Machine-learning estimates for possibly hypothetical materials (not first-principles results)

orthorhombic IrSi(101) grown on hexagonal Cd(0001) | ML-r2SCAN+rVV10 (remark: this method failed a lab check) | work of separation (WoS): 1.80 J/m^2
P63/mmc BN(0001) on P-3m1 TiS2(0001) | ML-r2SCAN+rVV10 (remark: this method failed a lab check) | work of separation (WoS): 0.31 J/m^2
P-3m1 ZrS2(0001) on P-3m1 CaMg2As2(0001), fit 2 | ML-r2SCAN+rVV10 (remark: this method failed a lab check) | work of separation (WoS): 0.56 J/m^2
tetragonal Ga₂Te₅(101) grown on cubic Ge(110), coincidence cell 2 | ML-r2SCAN+rVV10 (remark: this method failed a lab check) | work of separation (WoS): 1.04 J/m^2